Calculated results with some random noise added

At the approximate r2SCAN level, O migration by the interstitial mechanism in InP (space group F-43m) (zinc-blende, charge 0) shows a diffusion barrier (in all three dimensions) of 2.41 eV.
According to approximate r2SCAN, Al_Nb bound to a nearest-neighbour Nb vacancy in Nb (bcc) has a long-range migration barrier (in all three dimensions) of 0.57 eV.
At the approximate HSE06 level, the Ti interstitial in the +2 charge state in MgO (space group Fm-3m) (rock-salt, unpaired electrons: 2) (remark: In r2SCAN a form with the displaced host atom further from the guest, or the host further rearranged, lies up to 0.2 eV below the lowest compact form) shows a diffusion barrier (in all three dimensions) of 1.43 eV.
According to approximate r2SCAN, the Ga_Al-V_Al pair [-3] in AlN (wurtzite) has a long-range migration barrier (within the (0 0 1) plane) of 2.22 eV.
According to approximate r2SCAN, In_Si with a neighbouring V_Si carrying total charge 0 in Si (diamond-cubic, unpaired electrons: 1) has a migration barrier (in all three dimensions) of 2.35 eV.
According to approximate r2SCAN, B migration by the interstitial mechanism in GaSb (space group F-43m) (zinc-blende, charge +1) has a migration barrier (in all three dimensions) of 0.68 eV.
At the approximate r2SCAN level, interstitially diffusing F in charge state -1 in TiO2 (rutile) (remark: In r2SCAN a form with the displaced host atom further from the guest, or the host further rearranged, lies up to 0.2 eV below the lowest compact form) shows a hopping barrier for long-range diffusion (along [0 0 1]) of 0.3 eV.
At the approximate r2SCAN level, migration of interstitial nitrogen in HfSiO4 (space group I41/amd) (zircon-type, charge -3) shows a rate-limiting migration barrier (along [0 1 0]) of 1.76 eV.
According to approximate r2SCAN, Ti in interstitial configuration with charge +4 in rutile GeO2 (remark: In r2SCAN a form with the displaced host atom further from the guest, or the host further rearranged, lies up to 0.3 eV below the lowest compact form) has a kinetic barrier to long-range diffusion (along [0 0 1]) of 1.04 eV.
According to approximate r2SCAN, interstitial K atoms with charge +1 in Y3Al5O12 (space group Ia-3d) (garnet) (remark: 1 of the search's elastic bands or relaxations gave no result, which could hide a lower path) has a migration barrier (in all three dimensions) of 1.22 eV.
At the approximate r2SCAN level, interstitial Ru with charge +1 in HfO2 (polar orthorhombic, unpaired electrons: 1) shows a long-range migration barrier (along [0 0 1]) of 2.19 eV.
According to approximate r2SCAN, migration of interstitial iron in ZnSe (space group F-43m) (zinc-blende, charge +1, unpaired electrons: 3) (remark: The search reached its limit of time before it had tried every likely hop, so a lower path is likelier than usual) has a migration barrier (in all three dimensions) of 0.18 eV.
At the approximate HSE06 level, the Ca_B–V_B complex [-4] in BAs (space group F-43m) (zinc-blende) (remark: The guest and the vacancy have formal charges of one sign, so they may repel, and be kept together only by the definition; The r2SCAN search in 216 sites also met a path whose top is at only about 3.2 eV) shows a migration barrier (in all three dimensions) of 3.96 eV.
According to approximate r2SCAN, the Ar interstitial, q = 0 in zinc-blende GaP has an activation energy for migration (in all three dimensions) of 0.75 eV.
According to approximate r2SCAN, Si(i) in charge state +4 in LiTaO3 (space group R3c) (rhombohedral) has a migration barrier (in all three dimensions) of 2.24 eV.
According to approximate HSE06, the +2 state of interstitial Be atoms in Cu2O (space group Pn-3m) (cuprite) (remark: In r2SCAN a form with the displaced host atom further from the guest, or the host further rearranged, lies up to 0.1 eV below the lowest compact form; The lowest form's or the saddle's largest moves, in the smaller cell and then in HSE06, add up to over 0.8 Å, so HSE06's value is less sure) has a hopping barrier for long-range diffusion (in all three dimensions) of 0.81 eV.